Surrogate-model predictions

| formula | theory | remark | work of separation W_sep [J/m2] |
|---|---|---|---|
| Fm-3m Yb(110) on Cmcm ScGe(010) | estimated r2SCAN+rVV10 | - | 1.54 |
| hexagonal Ba4Ta2O9 (10-10) on top of orthorhombic RbO (001) | estimated r2SCAN+rVV10 | - | 0.54 |
| fcc Au (100) on top of tetragonal InGaAs2 (100) [zincblende (110)] | estimated r2SCAN+rVV10 | this method failed a lab check: work of separation | 1.43 |
| Fm-3m Rh(110) on P63/mmc LaSeF(0001) | estimated r2SCAN+rVV10 | this method failed a lab check: work of separation | 1.17 |
| tetragonal Cu2HgSiTe4 (110) on top of β-BaCu4S3 (021) | estimated r2SCAN+rVV10 | - | 0.65 |
| tetragonal BaTiO3 (100) on top of rhombohedral Ca2PI (10-14) | estimated r2SCAN+rVV10 | - | 1.03 |
| orthorhombic IrSi (101) on top of cubic MgPd (110) | estimated r2SCAN+rVV10 | - | 2.97 |
| I41/amd Mo2N(100) on P63mc BeO(10-10) | estimated r2SCAN+rVV10 | this method failed a lab check: work of separation | 1.06 |
| hexagonal Ti2GaC (10-10) on top of orthorhombic GaO2H (100) | estimated r2SCAN+rVV10 | this method failed a lab check: work of separation | 1.3 |
| Cmcm ScGe(001) on Pm-3m NbO(100) | estimated r2SCAN+rVV10 | - | 2.71 |
| hexagonal Hf (0001) on top of tetragonal Ir3Si (001) | estimated r2SCAN+rVV10 | - | 6.23 |
| hexagonal LaGa2 (0001) on top of hexagonal TaSi2 (0001) | estimated r2SCAN+rVV10 | - | 2.86 |
| P63mc MoN(11-20) on Pbam Ca2SnO4(010) | estimated r2SCAN+rVV10 | this method failed a lab check: work of separation | 2.2 |
| I41/amd Mo2N(001) on Pm-3m TmTl(100) | estimated r2SCAN+rVV10 | - | 3.02 |
| tetragonal HfSiS (001) on top of CsCl-type PrCd (110) | estimated r2SCAN+rVV10 | - | 1.21 |
| perovskite NdScO3 (001) on top of perovskite LaLuO3 (100) | estimated r2SCAN+rVV10 | - | 2.77 |
| B27-TiB (001) on top of cubic RbF (100) | estimated r2SCAN+rVV10 | this method failed a lab check: work of separation | 0.9 |
| tetragonal Cr5B3 (001) on top of orthorhombic Bi2SiO5 (100) | estimated r2SCAN+rVV10 | this method failed a lab check: work of separation | 4.04 |
| tetragonal Zr2Si (001) on top of cubic NbC (100) | estimated r2SCAN+rVV10 | - | 3.18 |
| I4/mmm TiAl3(001) on P-6m2 ZrTe(11-20) | estimated r2SCAN+rVV10 | - | 2.22 |
| Pm-3n Mo3Si(111) on R3m Ga3PO7(11-20) | estimated r2SCAN+rVV10 | this method failed a lab check: work of separation | 3.11 |
| tetragonal Ba2Nb5O9 (001) on top of cubic TmMg (100) | estimated r2SCAN+rVV10 | - | 2.38 |
| K (110) on YB-terminated aluminium diboride-structured YB2 (11−21) | estimated r2SCAN+rVV10 | this method has passed no lab check, and failed one on pairs that react | 0.87 |
| Cu(001) on ZnTiO3(0001) (ilmenite structure) | estimated r2SCAN+rVV10 | this method failed a lab check: a work of adhesion's change between two substrates | 1.26 |
| Fd-3m MgSc2S4(110) on Pnma GdGaO3(001) | estimated r2SCAN+rVV10 | - | 1.37 |
| Ru (0001) on B-type pentoxide-structured Ta2O5 (111) | estimated r2SCAN+rVV10 | this method failed a lab check: a work of adhesion's change between two substrates | 1.54 |
| rhombohedral MoB2 (10-11) on top of orthorhombic Cu2GeTe3 (010) | estimated r2SCAN+rVV10 | - | 2.11 |
| Pm-3m MgAu(110) on Fm-3m SrTe(100) | estimated r2SCAN+rVV10 | this method failed a lab check: work of separation | 0.85 |
| hexagonal WS2 (0001) on top of fluorite-type HgF2 (110) | estimated r2SCAN+rVV10 | - | 0.36 |
| WC-type MoP (10-10) on top of tetragonal CaO2 (001) | estimated r2SCAN+rVV10 | this method failed a lab check: work of separation | 3.99 |
| fcc Cu (100) on top of orthorhombic LaYO3 (100) | estimated r2SCAN+rVV10 | this method failed a lab check: work of separation | 1.31 |
| cubic ZrIr3 (100) on top of tetragonal Cr5B3 (101) | estimated r2SCAN+rVV10 | - | 6.03 |